Neural-network predictions

When the SrN$_{2}$O$_{6}$ (100)/CaMnO$_{3}$ (010) heterointerface is calculated with ML-r²SCAN+rVV10 with HSE06 band edges, the valence offset (film less substrate) is -1.00 eV.
We ran ML-DFT (r2SCAN) on amorphous CoScB alloy (atomic ratio Co:Sc:B = 76:7:17) (remark: a learned potential made the glass) and found that its formation energy is -0.02 eV/atom.
When a SrSiAs$_{2}$(11-1) slab in #15 is calculated with ML-r²SCAN+D4, the surface energy is 0.61 J/m2.
When a neutral Pt monovacancy (v$_{\mathrm{Pt}}$) in Pt$_{4}$Fe$_{3}$V$_{2}$ in #143 (Pt-rich) is calculated with ML-DFT (r2SCAN), the defect formation energy is 2.05 eV.
When the Si$_{1-x}$Ge$_{x}$ (x = 0.96875)/Cd$_{x}$Mg$_{1-x}$S (x = 0.1875) heterojunction on a (110) Ge substrate is calculated with ML-HSE06 + spin-orbit coupling (remark: this method failed a lab check), the hole barrier from the first layer into the second is 2.54 eV.
When the Al$_{x}$Ga$_{1-x}$Sb (x = 0.625)/Al$_{x}$Ga$_{1-x}$As (x = 0.25) heterojunction on a (001) GaAs substrate is calculated with ML-HSE06 + spin-orbit coupling (remark: this method failed a lab check), the electron barrier from the first layer into the second is 0.15 eV.
We ran ML-DFT (r2SCAN) on Ca3Pt8Sb in R3m and found that its energy of formation is -0.82 eV/atom.
We ran ML-DFT (r2SCAN) on the (110) surface of Mg6InGa2 in Immm and found that its surface energy is 0.70 J/m2.
When a dilute Ag dopant in Ti in #229 is calculated with ML-DFT (r2SCAN), the heat of solution from its element is 0.20 eV.
When a-Si–Sr–Sc–Ti–O (17.8 at.% Si, 12.4 at.% Sr, 7.4 at.% Sc, 1.2 at.% Ti and 61.3 at.% O) is calculated with ML-DFT (r2SCAN) (remark: a learned potential made the glass), the estimated gap with tail states is 3.95 eV.
When AgCo$_{8}$Mg in #65 is calculated with ML-DFT (r2SCAN), the mean linear thermal expansion at 300 K is 13.4 ppm/K.
We ran ML-r²SCAN with HSE06's shift on a-GeSbTeSe (atomic ratio Ge:Sb:Te:Se = 12:11:23:54) (remark: a learned potential made the glass; this method failed a lab check) and found that its estimated Tauc gap is 1.13 eV.
We ran ML-DFT (r2SCAN) on Rh$_{2}$Pd in #71 and found that its bulk modulus is 239 GPa.
We ran ML-DFT (r2SCAN) on Au$_{8}$Ga$_{11}$In$_{10}$Ba$_{2}$ in #164 and found that its energy of formation is -0.31 eV/atom.
We ran ML-r²SCAN+U+rVV10 on ScCoKCl$_{6}$ in #5 and found that its mean electron mass is 28 m_e.
We ran ML-HSE06 + spin-orbit coupling on the Cd$_{x}$Mg$_{1-x}$Te (x = 0.3125)/Zn$_{0.1875}$Cd$_{0.4375}$Mg$_{0.375}$Te heterojunction on a (001) CdTe substrate (remark: this method failed a lab check) and found that its electron barrier from the first layer into the second is -0.23 eV.